Estimated by a model fitted to DFT

At the surrogate hybrid DFT (HSE06) level, Cl migration by the vacancy mechanism in AlN (P63mc) (wurtzite, on N's site, paired with a vacancy of N, charge +3) shows a migration barrier of 4.6 eV.